Machine-learning estimates, not calculations

Crystal & Symmetry & System & Theory & Remark & Result \\
\hline
theta-aluminium oxide & - & pair made of a beryllium substitutional on aluminum and a silicon substitutional on aluminum & ML-predicted HSE06 & shallow levels aren't counted & transition level above valence band (0/-2) 6.54 eV \\
HfO$_{2}$ (hafnium dioxide) & No. 14 & diffusion of interstitial gold, monoclinic, q = +1 & surrogate HSE06 & - & migration barrier 2.34 eV \\
monoclinic zirconium oxide & - & pair made of a germanium substitutional on zirconium and a molybdenum substitutional on zirconium & ML-predicted HSE06 & shallow levels aren't counted & transition level above valence band (-2/-3) 4.84 eV \\
2H-molybdenum(IV) sulfide & No. 194 & pair made of an iron substitutional on molybdenum and an interstitial vanadium atom & ML-estimated HSE06 & - & binding energy (positive if they attract) (Fe_Mo(0) + vanadium_i(+2) → Fe_Mo–vanadium_i(+2)) 0.12 eV \\